Surrogate-model predictions

We ran surrogate r2SCAN on the interstitial Si atom carrying total charge +2 in In2O3 (Ia-3) (bixbyite) and found that its migration barrier is 1.56 eV.
When migration of interstitial Ru in BN (F-43m) (zinc-blende, charge +2) is calculated with ML-estimated r2SCAN, the hopping barrier for long-range diffusion is 3.19 eV.
When the +5 state of As in interstitial configuration in quartz-type GeO2 is calculated with surrogate r2SCAN, the migration barrier is 1.47 eV.
When the +1 state of F on the Te site paired with a Te vacancy in CdTe (zinc-blende) is calculated with ML-predicted HSE06, the hopping barrier for long-range diffusion is 1.72 eV.
When Br on P moving with a neighbouring V_P [-1] in GaP (F-43m) (zinc-blende) is calculated with surrogate HSE06, the migration barrier is 2.92 eV.
When B in interstitial configuration in the 0 charge state in zinc-blende AlAs is calculated with ML-estimated HSE06, the rate-limiting migration barrier is 0.81 eV.
We ran estimated r2SCAN on interstitial B [+1] in ZnO (wurtzite) and found that its activation energy for migration is 1.09 eV.
We ran ML-estimated r2SCAN on C-site Ni with an adjacent C vacancy carrying total charge 0 in SiC (F-43m) (3C) and found that its long-range migration barrier is 4.96 eV.
We ran estimated r2SCAN on Hf migration by the interstitial mechanism in ZrO2 (P42/nmc) (tetragonal, charge +4) and found that its migration barrier is 2.6 eV.
When diffusing Mo interstitials with charge +1 in WSe2 (P63/mmc) (bulk 2H) is calculated with ML-estimated r2SCAN, the rate-limiting migration barrier is 1.44 eV.
When interstitial C diffusion in Si (Fd-3m) (diamond-cubic, charge -2) is calculated with ML-r2SCAN, the rate-limiting migration barrier is 0.64 eV.
We ran ML-predicted r2SCAN on the 0 state of Mo on interstitial sites in LaAlO3 (R-3c) (rhombohedral) and found that its migration barrier is 1.91 eV.
When the -1 state of H(i) in Ga2O3 (C2/m) (β-phase) is calculated with estimated HSE06, the long-range migration barrier is 1.06 eV.
When the interstitial Bi atom, q = +1 in zinc-blende ZnSe is calculated with surrogate r2SCAN, the diffusion barrier is 0.87 eV.
We ran ML-estimated HSE06 on interstitial Pd, q = +1 in wurtzite AlN and found that its migration energy is 0.99 eV.
We ran ML-r2SCAN on Ag migration by the vacancy mechanism in TiSi2 (Fddd) (C54, on Si's site, paired with a vacancy of Si) and found that its diffusion barrier is 1.29 eV.